# A fitted model's guesses for materials that may not exist (not first-principles results)

triclinic Sr4Ba8Te3SO24 (space group P1) by ML-G0W0 with spin-orbit coupling -> estimated bandgap energy 5.5 eV
amorphous Hf/In-doped SnO2 (12 cation % Hf and 12 cation % In) by ML-DFT (r2SCAN) (remark: a learned potential made the glass) -> static dielectric constant 15